Machine-learning estimates, not calculations

Re(10-11)/BaS3(101) junction | ML-r2SCAN+rVV10 (remark: this method failed a lab check: work of separation) | interfacial work of separation: 2.7 J m⁻²
cubic CdS(110)/CaPdF6(01-12) junction | ML-r2SCAN+rVV10 | interfacial work of separation: 0.6 J m⁻²
Fm-3m SrO(100) on Cmc21 K2S3(010) | ML-r2SCAN+rVV10 | interfacial work of separation: 0.5 J m⁻²
TaB(111)/YbIn(100) junction | ML-r2SCAN+rVV10 | interfacial work of separation: 2.8 J m⁻²
Fm-3m Au(111) on Imm2 Cu2GeTe3(101) | ML-r2SCAN+rVV10 | interfacial work of separation: 1.3 J m⁻²
Ccce AuSn4(110) on P4/mmm Ba2Nb5O9(001) | ML-r2SCAN+rVV10 | interfacial work of separation: 0.9 J m⁻²
ScAl3(100)/K2Te(111) junction | ML-r2SCAN+rVV10 (remark: this method failed a lab check: work of separation) | interfacial work of separation: 0.3 J m⁻²
Ni(110)/CaPtF6(11-20) junction | ML-r2SCAN+rVV10 (remark: this method failed a lab check: work of separation) | interfacial work of separation: 1.7 J m⁻²
P63/mmc CuScO2(10-10) on P-3m1 Tm2O2S(0001) | ML-r2SCAN+rVV10 | interfacial work of separation: 1.2 J m⁻²
ZnO2H2(101)/BaS(100) junction | ML-r2SCAN+rVV10 | interfacial work of separation: 0.6 J m⁻²
Al2SiO5(001) with a K(110) overlayer | ML-r2SCAN+rVV10 (remark: this method failed a lab check: a work of adhesion's change between two substrates) | interfacial work of separation: 0.7 J m⁻²
Mo2C(110) with a Ni(001) overlayer | ML-r2SCAN+rVV10 (remark: this method has passed no lab check, and failed one on pairs that react) | interfacial work of separation: 4.2 J m⁻²
LaSe(100)/MoO3(100) junction | ML-r2SCAN+rVV10 (remark: this method failed a lab check: work of separation) | interfacial work of separation: 2.7 J m⁻²
AuSn4(010)/VIr3(111) junction | ML-r2SCAN+rVV10 | interfacial work of separation: 2.7 J m⁻²
Zr3GeO8(001)/SiO2(110) (I-42d) junction | ML-r2SCAN+rVV10 | interfacial work of separation: 2.8 J m⁻²
Im-3m Li(110) on Pnma Ca2Si(100) | ML-r2SCAN+rVV10 (remark: this method failed a lab check: work of separation) | interfacial work of separation: 1 J m⁻²
ScPt(110)/C-type Pr2O3(110) junction | ML-r2SCAN+rVV10 (remark: this method failed a lab check: work of separation) | interfacial work of separation: 1.5 J m⁻²
Ti2AlC(0001)/Mg(10-11) junction | ML-r2SCAN+rVV10 | interfacial work of separation: 2.6 J m⁻²
Hf3AlN(010)/WSi2(101) junction | ML-r2SCAN+rVV10 | interfacial work of separation: 5 J m⁻²
AuSn4(001)/SiSe2(100) junction | ML-r2SCAN+rVV10 (remark: this method failed a lab check: work of separation) | interfacial work of separation: 0.2 J m⁻²
TiSi2(001) (Cmcm)/CaZn2P2(0001) junction | ML-r2SCAN+rVV10 (remark: this method failed a lab check: work of separation) | interfacial work of separation: 1.3 J m⁻²
Cu3Au(100)/SrHg(100) junction | ML-r2SCAN+rVV10 | interfacial work of separation: 2.2 J m⁻²
Rh(111) on N-ended TaN(11−21) (ε-TaN structure) | ML-r2SCAN+rVV10 (remark: this method has passed no lab check, and failed one on pairs that react) | interfacial work of separation: 3.5 J m⁻²
Pa-3 PdSb2(110) on I41/amd ScVO4(101) | ML-r2SCAN+rVV10 (remark: this method failed a lab check: work of separation) | interfacial work of separation: 0.7 J m⁻²